Estimated by a model fitted to DFT

orthorhombic yttrium trifluoride in Pnma, migration of the As interstitial, +1 charge state | estimated r2SCAN | migration barrier 0.98 eV
alpha-Al2O3 in R-3c, Cu on Al's site next to a vacancy of Al | ML-estimated HSE06 (remark: shallow levels aren't counted) | (4-/3-) charge transition level above the VBM 2.72 eV